Values estimated by a neural network for materials that may not exist (not simulated directly)

Crystal & Symmetry & Case & Functional & Remark & Result \\
\hline
amorphous Ga$_{0.08}$Sb$_{0.26}$Te$_{0.53}$Se$_{0.13}$ & - & - & ML-r2SCAN+D3 & a learned potential made the glass & formation energy -0.09 eV/atom \\
NaCN & Pmmn & (101)-oriented surface, from the bulk band edges & ML-r²SCAN & - & ionization energy 7.06 eV \\
La$_{6}$NiIn & P2/m & - & ML-r²SCAN & - & plasma frequency 2.22 eV \\
C$_{20}$H$_{14}$Ni & P$\bar{1}$ & - & ML-r2SCAN+rVV10 & - & electron effective mass 4.3 electron masses \\
KNbSb$_{2}$O$_{6}$ & Pc & - & ML-r²SCAN & - & formation energy -2.03 eV per atom \\
MgSc2ZrTe6 & P-31m & (10-11) surface, from the bulk band edges & ML-r2SCAN+rVV10 & - & ionization energy 5.25 eV \\
Sb$_{2}$S$_{3}$ & P$\bar{1}$ & Ir substitutional on Sb & ML-r2SCAN+rVV10 with HSE06 band edges & further charges may be stable & transition level above valence band (0/-1) 1.38 eV \\
SrAu$_{4}$ZnAl$_{2}$ & R$\bar{3}$m & - & ML-r²SCAN & - & formation energy -0.50 eV per atom \\
Ra(OH)At·4H2O & P-1 & - & ML-r2SCAN+rVV10 & - & hole mass 4.2 m_e \\
Mg$_{2}$Ta$_{2}$O$_{7}$ & Fd$\bar{3}$m & - & ML-r2SCAN+rVV10 & - & estimated band gap 2.83 eV \\
amorphous AlZnBO$_{x}$N$_{y}$ (Al:Zn:B = 77:17:6, O:N = 50:50) & - & - & ML-r2SCAN+rVV10 & a learned potential made the glass & formation energy -2.00 eV/atom \\
NaDyO2 & I41/amd & - & ML-r²SCAN & - & mean lattice thermal conductivity with one isotope of each element at 300 K by the Boltzmann equation in r2SCAN 7.0 W/(m K) \\
Al$_{3}$Ge$_{3}$Au$_{3}$N$_{8}$ & Pc & - & ML-r²SCAN & without LO-TO splitting & highest zone-center phonon 873 cm⁻¹ \\
amorphous Si58Y18Sr18La6 oxynitride with 32% N & - & - & ML-r2SCAN with HSE06's shift & a learned potential made the glass; this method failed a lab check & estimated Tauc gap 4.74 eV \\
Zn$_{5}$Ir$_{3}$ & P4/mmm & (001)-oriented surface & ML-r²SCAN & - & surface energy 1.03 J/m² \\
amorphous Zr$_{0.79}$Si$_{0.11}$Y$_{0.1}$O$_{1.95}$ & - & - & ML-r2SCAN+rVV10 & a learned potential made the glass & Young's modulus 130 GPa \\
TiBiPbO$_{5}$ & P$\bar{3}$1m & - & ML-r2SCAN+rVV10 & - & bulk modulus 91 GPa \\
AlKH$_{2}$ & P3m1 & - & ML-HSE & - & estimated band gap 2.18 eV \\
FrSi(P$_{2}$O$_{7}$)F & P2$_{1}$ & at T = 300 K & ML-r²SCAN & - & isotopically pure lattice thermal conductivity 2.05 W/(m K) \\
KTa0.25Nb0.75O3/SrSnO3 on NdScO3(001) & - & - & an ML model of a dielectric-dependent hybrid + spin-orbit coupling & this method failed a lab check & hole barrier from the first layer into the second 0.69 eV \\
Y$_{2}$ZnS$_{4}$ & Pnma & Zr substitutional on Y & ML-HSE & further charges may be stable & transition level above valence band (+1/0) 2.48 eV \\
Li$_{2}$SF$_{6}$ & P2$_{1}$/c & at T = 300 K & ML-r2SCAN+U & - & isotopically pure lattice thermal conductivity 1.71 W/(m K) \\
Pb$_{3}$Ba/a-SiO$_{2}$ stack & - & - & ML-r²SCAN & a learned potential made the glass & unrelaxed work of separation 1.03 J/m² \\
In(101) on BeAl2O4(101) (olivine structure) & - & - & ML-r2SCAN+rVV10 with HSE06 band edges & - & electron barrier 4.21 eV \\